β-Ga2O3(-201) contacted by ZrGe2 / ML-DFT-r2SCAN / interface energy: -1.88 J/m^2
BaY2Pb2O7F2 in P-1, chlorine incorporated on the oxygen sublattice (Cl_O) / ML-r2SCAN with HSE06 band edges (remark: further charges may be stable) / ε(+/0) − Ev: 2.49 eV
Cd8MnSn6O21 in P3 / ML-DFT-HSE06 / estimated bandgap energy: 1.03 eV
RbBr(100) on top of In2O3(100) / ML-r2SCAN+rVV10 with HSE06 band edges / valence band discontinuity ΔEv (positive if higher in the film): -0.03 eV